crystal; functional; remark; result
amorphous Si21Sb6Te7S66; ML-DFT-HSE06; a learned potential made the glass; predicted energy gap excluding band tails 2.7 eV
amorphous (GeO2)0.39(MgO)0.31(TiO2)0.3; ML-DFT-HSE06; a learned potential made the glass; predicted bandgap energy with band tails included 4.5 eV
amorphous Si0.65Ta0.23Ti0.12O1.08N0.69; ML-DFT-r2SCAN; a learned potential made the glass; predicted bandgap energy with band tails included 2.1 eV
amorphous Sb79Y21 oxynitride with 40% N; ML-DFT-r2SCAN; a learned potential made the glass; predicted bandgap energy with band tails included 2.1 eV
amorphous Ga39Sb13Te34Se14; ML-r2SCAN+D3; a learned potential made the glass; predicted energy gap excluding band tails 1.4 eV
amorphous As43Sb10Se47; ML-DFT-HSE06; a learned potential made the glass; predicted energy gap excluding band tails 2.0 eV
amorphous Al0.64Si0.36O1.1N0.387; ML-DFT-HSE06; a learned potential made the glass; predicted bandgap energy with band tails included 4.4 eV
amorphous Si0.76Y0.16Ta0.08O1.55N0.273; ML-DFT-HSE06; a learned potential made the glass; predicted bandgap energy with band tails included 4.5 eV
amorphous Si0.49La0.36Y0.15O1.52N0.15; ML-DFT-r2SCAN; a learned potential made the glass; predicted bandgap energy with band tails included 3.9 eV
amorphous As21Te26Se53; ML-r2SCAN+D3; a learned potential made the glass; predicted energy gap excluding band tails 1.3 eV
amorphous Sb30Te59Se11; ML-DFT-HSE06; a learned potential made the glass; predicted energy gap excluding band tails 1.2 eV
amorphous Mg0.47Si0.37Sr0.16O1.193N0.118; ML-DFT-HSE06; a learned potential made the glass; predicted bandgap energy with band tails included 4.4 eV
amorphous Si37Te63; ML-DFT-HSE06; a learned potential made the glass; predicted energy gap excluding band tails 1.8 eV
amorphous Mg14As8S78; ML-DFT-HSE06; a learned potential made the glass; predicted energy gap excluding band tails 2.8 eV
amorphous Ga9Ge8As34Te49; ML-r2SCAN+D3; a learned potential made the glass; predicted energy gap excluding band tails 1.1 eV
amorphous (SiO2)0.82(La2O3)0.124(TiO2)0.056; ML-DFT-r2SCAN; a learned potential made the glass; predicted bandgap energy with band tails included 3.8 eV
amorphous S27Ge21Sb19Te28Se5; ML-DFT-HSE06; a learned potential made the glass; predicted energy gap excluding band tails 1.7 eV
amorphous Si0.59Al0.41O1.24N0.37; ML-DFT-r2SCAN; a learned potential made the glass; predicted bandgap energy with band tails included 3.7 eV
amorphous Ge26Se59Te15; ML-DFT-HSE06; a learned potential made the glass; predicted energy gap excluding band tails 2.1 eV
amorphous Si9As21Se48S22; ML-r2SCAN+D3; a learned potential made the glass; predicted energy gap excluding band tails 1.9 eV
amorphous As10S9Te81; ML-r2SCAN+D3; a learned potential made the glass; predicted energy gap excluding band tails 0.9 eV
amorphous Ge75Mg25 oxide; ML-DFT-HSE06; a learned potential made the glass; predicted bandgap energy with band tails included 4.5 eV
amorphous As25Sb13S62; ML-r2SCAN+D3; a learned potential made the glass; predicted energy gap excluding band tails 1.9 eV
amorphous Ga5As44Te51; ML-DFT-HSE06; a learned potential made the glass; predicted energy gap excluding band tails 1.4 eV
amorphous As31Si14S26Te29; ML-DFT-HSE06; a learned potential made the glass; predicted energy gap excluding band tails 1.9 eV
SiO2-Al2O3-Y2O3 glass (molar ratio 59.2:25.4:15.5); ML-DFT-r2SCAN; a learned potential made the glass; predicted bandgap energy with band tails included 4.6 eV
amorphous Si0.84Sc0.1Mg0.06O1.494N0.264; ML-DFT-HSE06; a learned potential made the glass; predicted bandgap energy with band tails included 4.7 eV
amorphous Ge4Si47S49; ML-DFT-HSE06; a learned potential made the glass; predicted energy gap excluding band tails 2.7 eV
amorphous Ge26As13Te48Se13; ML-DFT-HSE06; a learned potential made the glass; predicted energy gap excluding band tails 1.4 eV
amorphous As40Sb18S42; ML-r2SCAN+D3; a learned potential made the glass; predicted energy gap excluding band tails 1.6 eV
amorphous Te56Y41Al3 oxynitride with 23% N; ML-DFT-r2SCAN; a learned potential made the glass; predicted bandgap energy with band tails included 2.3 eV
amorphous Ge42S52Se6; ML-DFT-HSE06; a learned potential made the glass; predicted energy gap excluding band tails 2.5 eV